Rough figures, taken from calculations and perturbed at random

monoclinic ZrO2, (La_Zr–H_i) defect complex; approximate HSE06 hybrid DFT (remark: the host may rearrange around La_Zr–H_i(+2); the host may rearrange around La_Zr(+2)); binding energy (positive if they attract) (Fermi level at the host's own trapped hole's level): -0.03 eV
wurtzite GaN (space group P63mc), Be on Ga's site next to Fe on Ga's site; approximate HSE06 hybrid DFT; binding energy (positive if they attract) (Be_Ga(0) + Fe_Ga(0) + h⁺ → Be_Ga–Fe_Ga(+1)): 0.02 eV
monoclinic HfO2 (space group P21/c), La on Hf's site next to Sr on Hf's site; approximate HSE06 hybrid DFT (remark: the host may rearrange around La_Hf–Sr_Hf(0); the host may rearrange around Sr_Hf(0)); binding energy (positive if they attract) (between neutral defects): 0.73 eV
monoclinic Ga2O3, (Cl_O–N_O) defect complex; approximate HSE06 hybrid DFT; binding energy (positive if they attract) (Cl_O(+1) + N_O(0) → Cl_O–N_O(+1)): -0.21 eV
Si, (C_Si–P_Si) defect complex; approximate HSE06 hybrid DFT; binding energy (positive if they attract) (between neutral defects): -0.23 eV